Surrogate-model predictions for real and hypothetical materials (not simulated directly).

ML-r²SCAN+rVV10 with HSE06 band edges gives ML WS₂ in contact with Ag(110) (remark: this method failed a lab check) an electron barrier of 0.4 eV. ML-r²SCAN+rVV10 with HSE06 band edges predicts that monolayer TiS3 on Pt(100) (remark: this method failed a lab check) has an electron barrier of 0.2 eV. ML-r²SCAN+rVV10 with HSE06 band edges gives monolayer Bi2Se3 on RuAl(110) (remark: this method failed a lab check) an electron barrier of -0.5 eV. ML-r²SCAN+rVV10 with HSE06 band edges predicts that monolayer MoSi2N4 on NbN(100) (remark: this method failed a lab check) has an electron barrier of -0.2 eV. ML-r²SCAN+rVV10 with HSE06 band edges predicts that ML ZrNCl in contact with ZrC(100) (remark: this method failed a lab check) has an electron barrier of 0.1 eV. ML-r²SCAN+rVV10 with HSE06 band edges gives ML SnSe₂ in contact with ZrSiTe (remark: this method failed a lab check) an electron barrier of 0.2 eV. ML-r²SCAN+rVV10 with HSE06 band edges gives monolayer SnSe2 on In(101) (remark: this method failed a lab check) an electron barrier of 0.0 eV. ML-r²SCAN+rVV10 with HSE06 band edges gives ML ZrSe₃ in contact with TiSe₂ (remark: this method failed a lab check) an electron barrier of 0.8 eV. ML-r²SCAN+rVV10 with HSE06 band edges predicts that monolayer GeSe on Pt(111) (remark: this method failed a lab check) has an electron barrier of 1.0 eV. ML-r²SCAN+rVV10 with HSE06 band edges gives monolayer InSe on NiAl(110) (remark: this method failed a lab check) an electron barrier of 0.5 eV. ML-r²SCAN+rVV10 with HSE06 band edges gives monolayer PtSe2 on Al(110) (remark: this method failed a lab check) an electron barrier of 0.9 eV. ML-r²SCAN+rVV10 with HSE06 band edges predicts that ML PdSe₂ in contact with Ru(10-10) (remark: this method failed a lab check) has an electron barrier of 1.2 eV. ML-r²SCAN+rVV10 with HSE06 band edges gives monolayer MoSSe (Se side down) on TiN(110) (remark: this method failed a lab check) an electron barrier of 0.5 eV. ML-r²SCAN+rVV10 with HSE06 band edges gives ML HfSe₂ in contact with In(001) (remark: this method failed a lab check) an electron barrier of 0.2 eV. ML-r²SCAN+rVV10 with HSE06 band edges predicts that ML ZrS₃ in contact with NbS₂ (remark: this method failed a lab check) has an electron barrier of 1.5 eV. ML-r²SCAN+rVV10 with HSE06 band edges predicts that monolayer WS2 on NbS2 (remark: this method failed a lab check) has an electron barrier of 2.0 eV.